Estimated by a model fitted to DFT

TaN (10-10) (P-62m)/hexagonal Ru (0001) interface / surrogate r2SCAN+rVV10 / work of separation (WoS): 4.25 J/m2
Ag (001) coating on ScN (001) / surrogate r2SCAN+rVV10 (remark: this method failed its lab check) / interfacial cleavage energy: 1.04 J/m2
RuAl (110) coating on Bi2O3 (010) / surrogate r2SCAN+rVV10 (remark: this method failed a lab check: a work of adhesion's change between two substrates) / interfacial cleavage energy: 1.18 J/m2
cubic NiMnSb (110)/cubic BaSnO3 (110) interface / surrogate r2SCAN+rVV10 (remark: this method failed a lab check: work of separation) / work of separation (WoS): 2.28 J/m2
I41md NbP(001) on Fm-3m Ni(111) / surrogate r2SCAN+rVV10 / work of separation (WoS): 4.56 J/m2
P63/mmc Os(0001) on P63/mmc AgCoO2(0001) / surrogate r2SCAN+rVV10 (remark: this method failed a lab check: work of separation) / work of separation (WoS): 2.92 J/m2
P-3m1 Ge2Sb2Te5(0001) on P63mc CdSe(0001)B / surrogate r2SCAN+rVV10 / work of separation (WoS): 0.4 J/m2
cubic AcH2 (110)/tetragonal BaTiO3 (110) interface / surrogate r2SCAN+rVV10 (remark: this method failed a lab check: work of separation) / work of separation (WoS): 1.93 J/m2
Sn(100) on TiSi2(111) (C54 structure) / surrogate r2SCAN+rVV10 (remark: this method has passed no lab check, and failed one on pairs that react) / interfacial cleavage energy: 1.11 J/m2
cubic Yb (110)/tetragonal MoO2 (001) interface / surrogate r2SCAN+rVV10 / work of separation (WoS): 2.09 J/m2
Pd (001) coating on rutile-type SiO2 (100) / surrogate r2SCAN+rVV10 (remark: this method failed a lab check: a work of adhesion's change between two substrates) / interfacial cleavage energy: 0.52 J/m2
rhombohedral NaHoS2 (10-14)/tetragonal MnF2 (100) interface / surrogate r2SCAN+rVV10 / work of separation (WoS): 0.6 J/m2